Machine-learning estimates, not calculations

Compound	Theory	Remark	Work of separation [J/m²]
orthorhombic FeAl3Si2(001)/tetragonal AgGaS2(101) interface	surrogate r2SCAN+rVV10	this method failed a lab check: work of separation	1.78
cubic LaMg2(100)/tetragonal AgLaOS(001) interface	surrogate r2SCAN+rVV10	this method failed a lab check: work of separation	2.81
cubic Cu3Au(110)/orthorhombic RuP2(010) interface	surrogate r2SCAN+rVV10	this method failed a lab check: work of separation	2.37
P63/mmc Re(10-10) on I-42m Cu2ZnGeS4(001)	surrogate r2SCAN+rVV10	this method failed a lab check: work of separation	1.85
Pm-3m CsPbCl3(100) on R-3m CuAlO2(01-12)	surrogate r2SCAN+rVV10	-	0.62
α-MoGe2(001)/zircon-type GdVO4(100) interface	surrogate r2SCAN+rVV10	this method failed a lab check: work of separation	1.35
Fm-3m La(111) on I4/mcm CuAl2(101)	surrogate r2SCAN+rVV10	-	2.47
cubic CaO(100)/tetragonal Ba4Sb2O(001) interface	surrogate r2SCAN+rVV10	-	0.49